Estimates from a network trained on simulations for real and hypothetical materials (not first-principles results):

ML-r2SCAN predicts that Co1 Y1 (C2/m) has a room-temperature resistivity of 73 micro-ohm cm. ML-r2SCAN predicts that B8 Mn2 N1 Zr3 (P-6m2) has a room-temperature resistivity of 39.7 micro-ohm cm. ML-r2SCAN gives C1 Lu3 Pd2 (C2/c) a room-temperature resistivity of 41.8 micro-ohm cm. ML-PBEsol gives MnAlV3Tc (P4mm) a room-temperature resistivity of 39.4 micro-ohm cm. ML-r2SCAN predicts that Co5 Rh2 Ru1 Zn3 (P-1) has a room-temperature resistivity of 24.7 micro-ohm cm. ML-PBEsol + spin-orbit coupling predicts that Ga7 Ge5 In7 Pt5 (Imm2) has a room-temperature resistivity of 43.1 micro-ohm cm. ML-r2SCAN gives Co4 Pt15 Sn2 Ti6 (P4mm) a room-temperature resistivity of 30.4 micro-ohm cm. ML-PBEsol + spin-orbit coupling predicts that LuHf2N3 (P-3m1) has a room-temperature resistivity of 12.8 micro-ohm cm. ML-r2SCAN gives Ac3 Gd1 Ni4 Sn8 (I-4m2) a room-temperature resistivity of 50 micro-ohm cm. ML-r2SCAN gives Dy2GeCdH2 (Amm2) a room-temperature resistivity of 34.0 micro-ohm cm. ML-PBEsol + spin-orbit coupling predicts that In1 Sb2 Se4 (R-3m) has a room-temperature resistivity of 162 micro-ohm cm. ML-r2SCAN gives Gd1 Zn12 (I4/mmm) a room-temperature resistivity of 12.1 micro-ohm cm.